Q: What does ML-r2SCAN meta-GGA give for orthorhombic hafnium carbide (Hf₃C₂) [No. 62]?
A: The predicted E_gap is 0.00 eV.

Q: What does ML-r²SCAN+rVV10 with HSE06 band edges give for the PtTe/single-layer GaS contact (remark: this method failed a lab check)?
A: The Ec − EF at the interface is 1.18 eV.

Q: What does ML-HSE06 with spin–orbit coupling give for Al0.625Ga0.375As/In0.0625Al0.5Ga0.4375As0.6875Sb0.3125 on InP(001) (remark: this method failed a lab check)?
A: The conduction band lineup (In₀.₀₆₂₅Al₀.₅Ga₀.₄₃₇₅As₀.₆₈₇₅Sb₀.₃₁₂₅ measured from Al₀.₆₂₅Ga₀.₃₇₅As) is 0.07 eV.

Task: estimate the ML-r²SCAN+rVV10 result for monoclinic Ba₂SiTe₄ [No. 3].
Answer: hole effective mass mh* 0.67 m_e

Q: What does ML-r2SCAN meta-GGA give for crystalline Si on amorphous HfSiO4 with 7 O/nm² between them (remark: a learned potential made the glass)?
A: The work of separation with slabs frozen at the interface geometry is 1.76 J/m2.

Q: What does ML-r²SCAN+rVV10 with HSE06 band edges give for Al(110)/Li₂O(111), lattice match 2 (remark: this method failed a lab check)?
A: The Ec − EF at the interface is 3.25 eV.

Q: What does ML-DD-RSH-CAM give for a Ta-on-Lu antisite (Ta(Lu)) in tetragonal lutetium tantalate [No. 88] (remark: further charges may be stable)?
A: The donor level (0/+1) above Ev is 6.07 eV.

Q: What does ML-r²SCAN+rVV10 give for monoclinic VKBr₂F₄ [No. 12]?
A: The predicted E_gap is 0.86 eV.

Q: What does ML-r2SCAN meta-GGA give for a-SiO₂/(Sn,Ba)Ox/a-HfO₂ (Sn:Ba = 75:25 in the interlayer) (remark: a learned potential made the glass; this method failed a lab check; the HfO2 is largely crystalline)?
A: The ΔVt is -0.442 V.

Task: estimate the ML-RPBE result for the (110) surface of AgBi2W10Au [Cmm2].
Answer: DFT (RPBE) adsorption energy for S* -1.88 eV

Task: estimate the ML-r2SCAN meta-GGA result for crystalline TaZrN2 on amorphous HfO2 (remark: a learned potential made the glass; this method failed a lab check).
Answer: eWF 4.29 eV

Q: What does ML-r2SCAN meta-GGA give for a crystalline ZrAlC₂/a-SiO₂ gate stack (remark: a learned potential made the glass; this method failed a lab check)?
A: The eWF is 3.58 eV.

Q: What does ML-G0W0 with spin-orbit coupling give for Li4CaO2 [I-42d]?
A: The predicted E_gap is 1.68 eV.

Task: estimate the ML-RPBE result for the (110) facet of cubic cobalt tin antimonide (Co₄SnSb₁₂) [No. 204].
Answer: RPBE adsorption energy of OH 0.12 eV

Task: estimate the ML-r2SCAN meta-GGA result for H14C17S2O6 [P-1] (at 300 K).
Answer: lattice thermal conductivity κ_pure of isotopically pure material 1.40 W/(m·K)

Task: estimate the ML-r²SCAN+rVV10 result for Co(0001) on Cu2O(111) (cuprite structure) (remark: this method failed a lab check).
Answer: ideal work of separation (W_sep) 2.43 J/m2